ML-DFT (r2SCAN) gives rhombohedral RhZr$_3$Te$_6$ (R$\bar{3}$, #148) an elastic stiffness C33 of 98 GPa. ML-DFT (r2SCAN) gives hexagonal SrAg$_6$Pd$_4$ (P$\bar{6}$, #174) an elastic stiffness C33 of 160 GPa. ML-DFT (r2SCAN) gives tetragonal ordered SrSe$_{0.25}$S$_{0.75}$ (P4/mmm, #123) an elastic stiffness C33 of 111 GPa. ML-DFT (r2SCAN) gives FeZnAsO (P4/nmm) an elastic stiffness C33 of 88 GPa. ML-DFT (r2SCAN) gives triclinic CoSnF$_7$ (P$\bar{1}$, #2) an elastic stiffness C33 of 84 GPa. ML-DFT (r2SCAN) gives tetragonal MnAu$_5$Cr (P4/mmm, #123) an elastic stiffness C33 of 160 GPa. ML-r2SCAN+rVV10 predicts that orthorhombic Cd(NH$_2$)Br (Pmma, #51) has an elastic stiffness C33 of 48 GPa. ML-r2SCAN+rVV10 predicts that orthorhombic ordered Ta$_{0.25}$Nb$_{0.75}$Se$_2$ (Pmm2, #25) has an elastic stiffness C33 of 55 GPa. ML-DFT (r2SCAN) predicts that triclinic U$_4$CrN$_4$ (P$\bar{1}$, #2) has an elastic stiffness C33 of 279 GPa. ML-DFT (r2SCAN) gives CrRhAl5 (P4/mmm) an elastic stiffness C33 of 163 GPa. ML-DFT (r2SCAN) gives rhombohedral MgSc$_3$Mo$_2$C$_3$ (R$\bar{3}$m, #166) an elastic stiffness C33 of 185 GPa. ML-DFT (r2SCAN) gives tetragonal Fe$_4$Mg$_3$C (I4/mmm, #139) an elastic stiffness C33 of 145 GPa. ML-r2SCAN+rVV10 gives triclinic CsBeAl$_2$CuTe$_5$ (P$\bar{1}$, #2) an elastic stiffness C33 of 50 GPa. ML-r2SCAN+U gives monoclinic Co$_2$SnF$_8$ (C2/m, #12) an elastic stiffness C33 of 150 GPa. ML-DFT (r2SCAN) gives NdRh4Hf (P6/mmm) an elastic stiffness C33 of 273 GPa. ML-r2SCAN+rVV10 predicts that N24H20BTl (I-42m) has an elastic stiffness C33 of 28 GPa. ML-r2SCAN+rVV10 gives triclinic C$_{12}$H$_{16}$F$_6$N$_2$O$_4$As$_2$ (P$\bar{1}$, #2) an elastic stiffness C33 of 29 GPa. ML-DFT (r2SCAN) gives tetragonal Zr$_4$V$_2$Ga$_{24}$Rh$_3$ (P4/mmm, #123) an elastic stiffness C33 of 189 GPa. ML-DFT (r2SCAN) predicts that tetragonal YMg$_2$Au$_3$ (P4/mmm, #123) has an elastic stiffness C33 of 119 GPa. ML-DFT (r2SCAN) predicts that tetragonal RhPdZnGa (P4mm, #99) has an elastic stiffness C33 of 227 GPa. ML-DFT (r2SCAN) predicts that orthorhombic BaPtS$_2$ (Cmcm, #63) has an elastic stiffness C33 of 102 GPa. ML-DFT (r2SCAN) predicts that hexagonal Ba$_4$CaAl$_5$Mn (P$\bar{6}$m2, #187) has an elastic stiffness C33 of 54 GPa. ML-DFT (r2SCAN) predicts that MgFe2SiC (Cmcm) has an elastic stiffness C33 of 269 GPa. ML-DFT (r2SCAN) gives Mg4Ag3Ge6Rh3W3 (I-4m2) an elastic stiffness C33 of 202 GPa. ML-DFT (r2SCAN) gives rhombohedral Ba$_3$LaIr$_8$ (R3m, #160) an elastic stiffness C33 of 220 GPa. ML-r2SCAN+rVV10 predicts that monoclinic SrMg$_2$YSe$_4$ (P2/m, #10) has an elastic stiffness C33 of 104 GPa. ML-r2SCAN+rVV10 predicts that triclinic Si$_{10}$H$_{10}$N$_8$Fe (P$\bar{1}$, #2) has an elastic stiffness C33 of 46 GPa. ML-DFT (r2SCAN) gives Ba2Au2V6Si3 (I4mm) an elastic stiffness C33 of 96 GPa. ML-r2SCAN and HSE06 gives orthorhombic ZnMnIn$_4$S$_8$ (Pnnm, #58) an elastic stiffness C33 of 113 GPa. ML-r2SCAN+U gives monoclinic Sn$_2$P$_2$O$_7$ (C2/m, #12) an elastic stiffness C33 of 74 GPa. ML-DFT (r2SCAN) predicts that ScAg5Zn4 (P4/mmm) has an elastic stiffness C33 of 115 GPa. ML-r2SCAN+rVV10 predicts that orthorhombic Sr$_3$BP$_3$ (Pnma, #62) has an elastic stiffness C33 of 75 GPa.